Approximate values from a learned model for materials that may not exist (not calculations):

KAsClF3 in P-1, no. 2
functional: ML-r²SCAN
predicted band gap: 5.03 eV

Si1−xGex (x = 0.28125)/In0.25Al0.75P0.8125Sb0.1875 heterostructure (substrate: AlP(001))
functional: ML-HSE06 with spin–orbit coupling
remark: this method failed a lab check
hole barrier from Si0.71875Ge0.28125 into In0.25Al0.75P0.8125Sb0.1875: 0.13 eV

a-Si0.76P0.2Pb0.04OxNy (N/(N+O) = 0.77)
functional: ML-r²SCAN
remark: a learned potential made the glass
static dielectric constant: 8.3

a-Bi0.52Ge0.29B0.19O1.645
functional: ML-r2SCAN+rVV10
remark: a learned potential made the glass
Young's modulus (Y): 49.9 GPa

Sr5Co6O14 in P21/c, no. 14, temp. 300 K
functional: ML-r²SCAN
lattice thermal conductivity κ_pure of isotopically pure material: 1.84 W/mK

Na10Al3CuTe10 in P21/c
functional: ML-r²SCAN
high-frequency dielectric constant ε∞ (r2SCAN): 5.10

SrIrSe3 in R-3, Sr and Ir on each other's sites, charge: 0
functional: ML-r²SCAN
energy required to interchange two atoms on nearby lattice sites: 2.75 eV

a-Al0.66Si0.14Y0.14Hf0.06O1.6
functional: ML-r2SCAN with HSE06's shift
remark: a learned potential made the glass; this method failed a lab check
predicted Tauc gap energy ET: 6.06 eV

a-Zr0.55Si0.23Hf0.22OxNy (N/(N+O) = 0.73)
functional: ML-r2SCAN with HSE06's shift
remark: a learned potential made the glass; this method failed a lab check
predicted Tauc gap energy ET: 3.00 eV

Mg2Ga2CF6 in P21, no. 4
functional: ML-r2SCAN+rVV10
bulk modulus B0: 69 GPa

Mg2Er deposited on β-Ga2O3(001)
functional: ML-r2SCAN with HSE06 band edges
remark: this method failed a lab check; 4f levels left out
φBn: -0.14 eV

SrZnPdF6 in P-31c, no. 163, Sr_Zn + Zn_Sr antisite pair, charge: 0
functional: ML-r²SCAN
energy required to interchange two atoms on nearby lattice sites: 1.71 eV

Sn2GeO4 in Pbam, no. 55, neutral oxygen vacancy, O-rich
functional: ML-r²SCAN
defect formation energy: 4.02 eV

Au in Fm-3m, no. 225, dilute solid solution of bismuth
functional: ML-r²SCAN
solution energy relative to the elemental solute: 0.75 eV

Fe(110)/Na2O(111) interface
functional: ML-r2SCAN+rVV10
remark: this method failed a lab check
work of separation: 0.60 J/m^2

β-Al0.75In0.5Ga0.75O3/β-In0.25Ga1.75O3 on β-Al1.25Ga0.75O3(010)
functional: an ML model of a dielectric-dependent hybrid with spin–orbit coupling
remark: this method failed a lab check
hole barrier from β-Al0.75In0.5Ga0.75O3 into β-In0.25Ga1.75O3: 0.11 eV